formula	space group	method	result
Zr3TiN4	C2/m	ML-r²SCAN	orientation-averaged linear expansion coefficient α(300 K) 7.3 ppm/°C
Cd(HSO4)2	P21/c	ML-r2SCAN, quasi-harmonic to first order	mean linear thermal expansion coefficient at room temperature from r2SCAN 14.4 ppm/°C
YAu3	Pm-3n	ML-r2SCAN, quasi-harmonic to first order	mean linear thermal expansion coefficient at room temperature from r2SCAN 16.6 ppm/°C
LaLu3Zn3Ga3O14	P-1	ML-r2SCAN, quasi-harmonic to first order	mean linear thermal expansion coefficient at room temperature from r2SCAN 8.3 ppm/°C
BaSr4Si18Ni12Pd	I-42m	ML-r2SCAN, quasi-harmonic to first order	mean linear thermal expansion coefficient at room temperature from r2SCAN 10.8 ppm/°C
SrAl2Ge4Pd2Rh15	P-62m	ML-r2SCAN, quasi-harmonic to first order	mean linear thermal expansion coefficient at room temperature from r2SCAN 9.4 ppm/°C
Mg6Zr2Sc4V3	P4/mmm	ML-r2SCAN, quasi-harmonic to first order	mean linear thermal expansion coefficient at room temperature from r2SCAN 13.1 ppm/°C
Ti3Mn6As8N4	Amm2	ML-r²SCAN	orientation-averaged linear expansion coefficient α(300 K) 11.2 ppm/°C